Estimated by a model fitted to DFT

With ML-estimated HSE06 hybrid DFT, we obtain for Hf on Ge's site next to interstitial O in diamond-cubic Ge in Fd-3m an E_bind (Fermi level at the valence band maximum, energy released on pairing) of 0.59 eV. Calculations on a Te substitutional on O neighboring Be in an interstitial position in quartz (O2Si) in P3_221 with ML-HSE06 hybrid DFT yield an E_bind (Te_{O} (q = -1) + Be_{i} (q = 0) → (Te_{O}–Be_{i}) (q = -1), energy released on pairing) of 0.93 eV. With ML-HSE06 hybrid DFT, we obtain for Ag on Si's site next to P on Si's site in diamond cubic Si in Fd-3m an E_bind (Ag_{Si} (q = 0) + P_{Si} (q = +1) → (Ag_{Si}–P_{Si}) (q = +1), energy released on pairing) of 0.68 eV. With ML-estimated HSE06 hybrid DFT, we obtain for a Li substitutional on In neighboring O in an interstitial position in ZB InP an E_bind (Fermi level at the conduction band minimum, energy released on pairing) of 0.39 eV. Calculations on a Hf substitutional on Zn neighboring a Lu substitutional on Zn in B4 OZn with surrogate HSE06 hybrid DFT yield an E_bind (neutral pair from neutral constituents, energy released on pairing) of -0.82 eV. Calculations on an As substitutional on Hf neighboring an As substitutional on Zr in HfO4Zr in Pc (an ordered alloy) with ML-predicted HSE06 hybrid DFT yield an E_bind (neutral pair from neutral constituents, energy released on pairing) of 1.31 eV. Calculations on a Ca substitutional on Si neighboring a Ga substitutional on N in β-N4Si3 with surrogate HSE06 hybrid DFT yield an E_bind (Ca_{Si} (q = 0) + Ga_{N} (q = +1) → (Ca_{Si}–Ga_{N}) (q = +1), energy released on pairing) of 4.32 eV. With ML-predicted HSE06 hybrid DFT, we obtain for a Li substitutional on Ga neighboring a Lu substitutional on Ga in monoclinic Ga2O3 an E_bind (Li_{Ga} (q = 0) + Lu_{Ga} (q = 0) → (Li_{Ga}–Lu_{Ga}) (q = 0), energy released on pairing) of 0.49 eV.